Surrogate-model predictions

compound	space group	case	method	remark	result
diamond cubic elemental silicon	#227	interstitial Si neighboring Cr at an interstitial site	ML-predicted HSE06	-	pair binding energy for EF = Ev + Eg/2 (> 0 is attractive) 1.54 eV
3C-gallium monophosphide	-	Co at an interstitial site neighboring a Zr atom occupying a Ga lattice site	ML-predicted HSE06	-	pair binding energy for (Zr_Ga–Co_i)²⁺ from Zr_Ga⁺ + Co_i⁺ (> 0 is attractive) -0.14 eV
carbon (C)	#227	interstitial I (I_i) diffusion, diamond-cubic, q = -1	ML-HSE06	-	migration barrier 6.07 eV
hexagonal gallium mononitride	-	P atom occupying a N lattice site neighboring a Ba atom occupying a Ga lattice site	estimated HSE06	-	pair binding energy for (Ba_Ga–P_N)⁻ from Ba_Ga⁻ + P_N⁰ (> 0 is attractive) -0.29 eV
alpha-quartz silicon(IV) oxide	#154	interstitial O neighboring a P atom occupying an O lattice site	ML-estimated HSE06	-	pair binding energy for neutral pair from neutral constituents (> 0 is attractive) 4.23 eV
baddeleyite (zirconium(IV) oxide)	-	Ni at an interstitial site neighboring an O vacancy	ML-predicted HSE06	shallow levels aren't counted	charge-state transition level (−/0) referenced to the VBM 4.76 eV
2H-tungsten(IV) selenide	#194	Zr atom occupying a W lattice site neighboring a Li atom occupying a W lattice site	ML-estimated HSE06	-	pair binding energy for (Li_W–Zr_W)²⁻ from Li_W⁻ + Zr_W⁻ (> 0 is attractive) 0.66 eV
MgO	Fm-3m	Be on Mg's site next to Zn on Mg's site	ML-HSE06	shallow levels aren't counted	charge-state transition level (0/+) under the CBM 5.43 eV
hafnium(IV) oxide (HfO2)	#14	interstitial Cr (Cr_i) diffusion, monoclinic, q = +1	estimated r²SCAN	-	migration barrier 2.9 eV
zinc-blende gallium monoarsenide	#216	Zr atom occupying a Ga lattice site neighboring a Sn atom occupying a Ga lattice site	ML-estimated HSE06	-	pair binding energy for neutral pair from neutral constituents (> 0 is attractive) -0.26 eV
carborundum (SiC)	#186	V_Si-mediated Mn_Si diffusion, 4H, q = +2	ML-estimated HSE06	-	migration barrier 5.49 eV
BN	F-43m	S on N's site next to W on B's site	ML-HSE06	shallow levels aren't counted	charge-state transition level (−/0) under the CBM 0.14 eV
β-gallium sesquioxide	-	interstitial O neighboring a P atom occupying a Ga lattice site	surrogate HSE06	-	pair binding energy for Fermi level at the host's own trapped hole's level (> 0 is attractive) -0.93 eV
germanium (Ge)	#227	interstitial Mo (Mo_i) diffusion, diamond-cubic, q = +2	surrogate HSE06	-	migration barrier 1.12 eV
β-Si3N4	P63/m	Sr on Si's site next to Zn on Si's site	ML-HSE06	-	pair binding energy for (Sr_Si–Zn_Si)²⁻ from Sr_Si⁰ + Zn_Si²⁻ (> 0 is attractive) 0.79 eV
bixbyite diindium trioxide	#206	O vacancy neighboring a Sr atom occupying an In lattice site	estimated HSE06	-	pair binding energy for Fermi level at the host's own trapped hole's level (> 0 is attractive) 0.33 eV
θ-Al2O3	C2/m	Ca on Al's site next to Ca on Al's site	estimated HSE06	-	pair binding energy for (Ca_Al–Ca_Al)⁺ from Ca_Al⁰ + Ca_Al⁺ (> 0 is attractive) 0.63 eV
zirconium(IV) silicate (ZrSiO4)	#141	Zn atom occupying a Si lattice site neighboring a Ge atom occupying a Si lattice site	ML-HSE06	shallow levels aren't counted	charge-state transition level (2−/−) referenced to the VBM 1.65 eV
cassiterite (tin(IV) oxide)	-	H at an interstitial site neighboring a W atom occupying a Sn lattice site	ML-predicted HSE06	-	pair binding energy for neutral pair from neutral constituents (> 0 is attractive) 0.19 eV
Si2N2O	Cmc21	Cr migration by the interstitial mechanism, orthorhombic, charge +3	surrogate r²SCAN	-	migration barrier 0.72 eV
aluminium arsenide (AlAs)	#216	interstitial Ge (Ge_i) diffusion, zinc-blende, q = +1	estimated r²SCAN	-	migration barrier 1.02 eV
wurtzite zinc monoxide	#186	Be at an interstitial site neighboring a Ga atom occupying an O lattice site	ML-predicted HSE06	-	pair binding energy for neutral pair from neutral constituents (> 0 is attractive) 3.2 eV
alpha-quartz germanium(IV) oxide	#152	Fe at an interstitial site neighboring a S atom occupying an O lattice site	ML-predicted HSE06	-	pair binding energy for (S_O–Fe_i)³⁺ from S_O⁺ + Fe_i²⁺ (> 0 is attractive) -0.89 eV
aluminium nitride (AlN)	#186	interstitial As (As_i) diffusion, wurtzite, q = 0	ML-r²SCAN	-	migration barrier 1.26 eV
zinc telluride (ZnTe)	#216	V_Zn-mediated Si_Zn diffusion, zinc-blende, q = -2	ML-predicted r²SCAN	-	migration barrier 1.55 eV
2H-MoS2	P63/mmc	Lu on Mo's site next to Mg on Mo's site	ML-estimated HSE06	shallow levels aren't counted	charge-state transition level (3−/2−) referenced to the VBM 1.25 eV
ceria (CeO2)	Fm-3m	interstitial Be next to interstitial O	ML-predicted HSE06	-	pair binding energy for (Be_i–O_i)³⁺ from Be_i²⁺ + O_i⁺ (> 0 is attractive) -0.05 eV
hafnium(IV) silicate (HfSiO4)	#141	Cl atom occupying an O lattice site neighboring an Al atom occupying a Hf lattice site	ML-predicted HSE06	-	pair binding energy for EF = Ev + Eg/2 (> 0 is attractive) 1.47 eV
hafnium zirconate (HfZrO4)	#7	K at an interstitial site neighboring a Se atom occupying an O lattice site, ordered alloy	estimated HSE06	shallow levels aren't counted	charge-state transition level (+/3+) referenced to the VBM 1.7 eV
cobalt disilicide (CoSi2)	#225	V_Si-mediated Ta_Si diffusion, fluorite-type	surrogate r²SCAN	-	migration barrier 2.24 eV
indium gallium zinc oxide (InGaZnO4)	#10	Li atom occupying a Ga lattice site neighboring an Al atom occupying a Zn lattice site, ordered alloy	ML-HSE06	shallow levels aren't counted	charge-state transition level (0/+) referenced to the VBM 0.4 eV